Surrogate-model predictions

{"compound": "Ti3AlN(110)/MoP(10-11) interface", "method": "estimated r2SCAN+rVV10", "separation work [J m-2]": 4.89}
{"compound": "In(101)/HoMg(100) interface", "method": "estimated r2SCAN+rVV10", "separation work [J m-2]": 2.23}
{"compound": "interface between Fe(110) and NbC(110) (rock salt structure)", "method": "estimated r2SCAN+rVV10", "remark": "this method has passed no lab check, and failed one on pairs that react", "ideal work of separation (W_sep) [J m-2]": 4.53}
{"compound": "ZrN(100)/VRh3(110) interface", "method": "estimated r2SCAN+rVV10", "separation work [J m-2]": 3.5}
{"compound": "interface between Sr(111) and TiSi(001) (FeB structure)", "method": "estimated r2SCAN+rVV10", "remark": "this method has passed no lab check, and failed one on pairs that react", "ideal work of separation (W_sep) [J m-2]": 1.52}
{"compound": "I41/amd WB(001) on I4/mmm In(110)", "method": "estimated r2SCAN+rVV10", "separation work [J m-2]": 1.87}
{"compound": "Tl(0001) on LiCl(110) (rock salt structure)", "method": "estimated r2SCAN+rVV10", "remark": "this method failed a lab check: a work of adhesion's change between two substrates", "ideal work of separation (W_sep) [J m-2]": 0.31}
{"compound": "NbIr(101)/hexagonal CuAlO2(11-20) interface", "method": "estimated r2SCAN+rVV10", "remark": "this method failed a lab check: work of separation", "separation work [J m-2]": 2.33}
{"compound": "Pd7Se2(001)/BaSrTi2O6(100) [perovskite (110)] interface", "method": "estimated r2SCAN+rVV10", "remark": "this method failed a lab check: work of separation", "separation work [J m-2]": 0.91}
{"compound": "cubic La(111)/Ti5Si3(0001) interface", "method": "estimated r2SCAN+rVV10", "separation work [J m-2]": 2.62}
{"compound": "Co2MnGa(100)/HfC(100) interface", "method": "estimated r2SCAN+rVV10", "separation work [J m-2]": 3.35}
{"compound": "NbB2(10-11)/AlTi4N3(0001) interface", "method": "estimated r2SCAN+rVV10", "separation work [J m-2]": 4.69}